tetragonal strontium hydride chloride (101) on fcc copper(100), fit 3 by ML-r2SCAN+rVV10 (remark: this method failed a lab check) => work of separation 0.99 J/m²
I41/amd TaBO4(100) on P-4m2 AlInAs2(001) [zincblende (100)] by ML-r2SCAN+rVV10 (remark: this method failed a lab check) => work of separation 0.52 J/m²
tetragonal barium titanate (110) on tetragonal AlInP₂(100) [zincblende (110)], fit 2 by ML-r2SCAN+rVV10 (remark: this method failed a lab check) => work of separation 1.63 J/m²
CrSi2-type niobium digermanide (101̄0) on trigonal zirconium diselenide (0001) by ML-r2SCAN+rVV10 (remark: this method failed a lab check) => work of separation 1.09 J/m²
P-6m2 MoP(10-10) on P63/mmc Ti3Al(0001) by ML-r2SCAN+rVV10 (remark: this method failed a lab check) => work of separation 4.72 J/m²
cubic Ir₃Ge₇(100) on orthorhombic MgTe₂O₅(010) by ML-r2SCAN+rVV10 (remark: this method failed a lab check) => work of separation 0.96 J/m²
titanium disilicide (001) (Fddd) on C49 zirconium disilicide (010), fit 4 by ML-r2SCAN+rVV10 (remark: this method failed a lab check) => work of separation 3.85 J/m²
cubic silver molybdate (111) on tetragonal SrAu₂O₄(112) by ML-r2SCAN+rVV10 (remark: this method failed a lab check) => work of separation 1.72 J/m²
rhombohedral KSmS₂(101̄4) on zircon-type calcium chromate (101), fit 2 by ML-r2SCAN+rVV10 (remark: this method failed a lab check) => work of separation 0.65 J/m²
cubic calcium(110) on B2 SmRh(111) by ML-r2SCAN+rVV10 (remark: this method failed a lab check) => work of separation 2.26 J/m²
monoclinic tantalum trisulfide (101̄) on orthorhombic scandium aluminate (001) by ML-r2SCAN+rVV10 (remark: this method failed a lab check) => work of separation 0.45 J/m²
cubic cadmium fluoride (111) on monoclinic ScAl₃N₄(010) [wurtzite (11-20)] by ML-r2SCAN+rVV10 (remark: this method failed a lab check) => work of separation 1.94 J/m²
cubic tantalum carbide (100) on trigonal CaMg₂Sb₂(0001) by ML-r2SCAN+rVV10 (remark: this method failed a lab check) => work of separation 0.97 J/m²
cubic neodymium monoselenide (100) on orthorhombic palladium tetrafluoride (100) by ML-r2SCAN+rVV10 (remark: this method failed a lab check) => work of separation 5.42 J/m²
orthorhombic Ag₃Sn(001) on orthorhombic ZrGeTe₄(010) by ML-r2SCAN+rVV10 (remark: this method failed a lab check) => work of separation 0.48 J/m²
hexagonal Ta₂GaC(0001) on cubic rubidium auride oxide (110) by ML-r2SCAN+rVV10 (remark: this method failed a lab check) => work of separation 0.65 J/m²
rutile-type iridium oxide (100) on tetragonal zinc phosphide (100) by ML-r2SCAN+rVV10 (remark: this method failed a lab check) => work of separation 2.33 J/m²
orthorhombic indium oxyfluoride (011) on body-centered cubic vanadium(100) by ML-r2SCAN+rVV10 (remark: this method failed a lab check) => work of separation 3.27 J/m²
hexagonal yttrium disilicide (112̄0) on monoclinic alumina(100) by ML-r2SCAN+rVV10 (remark: this method failed a lab check) => work of separation 0.49 J/m²
Fmmm Rb2P3(111) on P-4m2 Ga2AsP(100) [zincblende (110)] by ML-r2SCAN+rVV10 (remark: this method failed a lab check) => work of separation 0.41 J/m²
rhombohedral RbLuO₂(101̄4) on cubic boron phosphide (111)B by ML-r2SCAN+rVV10 (remark: this method failed a lab check) => work of separation 1.50 J/m²
antifluorite sodium telluride (110) on cubic rubidium oxide (111) by ML-r2SCAN+rVV10 (remark: this method failed a lab check) => work of separation 0.20 J/m²
MgCu2-type NdPt₂(100) on cubic cadmium fluoride (111), fit 3 by ML-r2SCAN+rVV10 (remark: this method failed a lab check) => work of separation 1.85 J/m²
rhombohedral calcium cyanamide (011̄2) on tetragonal hafnium dihydride (112) by ML-r2SCAN+rVV10 (remark: this method failed a lab check) => work of separation 1.19 J/m²